AlBaNbO5 (No. 63) by ML-HSE06 => ε_∞ 3.7
Co2FeGe2 (No. 62) by ML-r2SCAN => plasma frequency 3.0 eV